formula	symmetry	system	method	remark	result
ditantalum pentoxide (Ta2O5)	Cm, #8	Hf(Ta) center, at the allowed chemical potentials that minimize its formation energy	ML-r²SCAN with HSE06 band edges	further charges may be stable	formation energy (EF = Eg/2) 0.20 eV
CdZnSe2	Pmn21	Li on Zn's site, in the growth that favours it most	ML-r²SCAN+rVV10 with HSE06 band edges	further charges may be stable	formation energy (EF = Eg/2) 0.04 eV
ruthenium ditelluride (RuTe2)	Pnnm, #58	N(Te) center, at the allowed chemical potentials that minimize its formation energy	ML-r²SCAN with HSE06 band edges	further charges may be stable	formation energy (EF = Eg/2) 4.73 eV
ZnWO3F2	Cmcm, #63	Br(i) center, at the allowed chemical potentials that minimize its formation energy	ML-r²SCAN with HSE06 band edges	further charges may be stable	formation energy (EF = Eg/2) 3.07 eV
Be2C	Fm-3m	interstitial B, in the growth that favours it most	ML-r²SCAN with HSE06 band edges	further charges may be stable	formation energy (EF = Eg/2) 6.51 eV
orthorhombic scandium(III) molybdate	-	Zn(Sc) center, at the allowed chemical potentials that minimize its formation energy	ML-r²SCAN with HSE06 band edges	further charges may be stable	formation energy (EF = Eg/2) 0.91 eV
zirconium(IV) oxide (ZrO2)	Pbca, #61	H(i) center, at the allowed chemical potentials that minimize its formation energy	ML-r²SCAN with HSE06 band edges	further charges may be stable	formation energy (EF = Eg/2) 0.76 eV
KLaSiS4	P21	S vacancy, in the growth that favours it most	ML-r²SCAN+rVV10 with HSE06 band edges	further charges may be stable	formation energy (EF = Eg/2) 1.44 eV
Be4Zn4TeSe6S	Pmn21, #31	Se(i) center, at the allowed chemical potentials that minimize its formation energy	ML-r²SCAN+rVV10 with HSE06 band edges	further charges may be stable	formation energy (EF = Eg/2) 2.92 eV
CaAlAtO6	P-31c, #163	Vac(At) center, at the allowed chemical potentials that minimize its formation energy	ML-r²SCAN with HSE06 band edges	further charges may be stable	formation energy (EF = Eg/2) 6.27 eV
SmIn3S4	Cc, #9	Au(i) center	an ML model of the study of a defect (r²SCAN+rVV10, against HSE06's band edges)	further charges may be stable	defect formation energy E_f (EF at midgap, most favorable chemical potentials) 0.89 eV
CGSe (CuGaSe2)	I-42d, #122	H(i) center, at the allowed chemical potentials that minimize its formation energy	ML-r²SCAN with HSE06 band edges	further charges may be stable	formation energy (EF = Eg/2) 1.93 eV
CaMoO4·H2O	P-1	Li on Ca's site, in the growth that favours it most	ML-r²SCAN with HSE06 band edges	further charges may be stable	formation energy (EF = Eg/2) 1.01 eV
calcium titanium trioxide (CaTiO3)	R3c, #161	Al(Ti) center, at the allowed chemical potentials that minimize its formation energy	ML-r²SCAN with HSE06 band edges	further charges may be stable	formation energy (EF = Eg/2) 0.27 eV
zirconium trisulphide (ZrS3)	Cmcm, #63	Vac(S) center, at the allowed chemical potentials that minimize its formation energy	ML-r²SCAN+rVV10 with HSE06 band edges	further charges may be stable	formation energy (EF = Eg/2) 0.29 eV
magnesium dimolybdate (MgMo2O7)	P21/c, #14	H(i) center	an ML model of the study of a defect (r²SCAN, against HSE06's band edges, with one trapped carrier's self-interaction removed)	further charges may be stable	defect formation energy E_f (EF at midgap, most favorable chemical potentials) 0.35 eV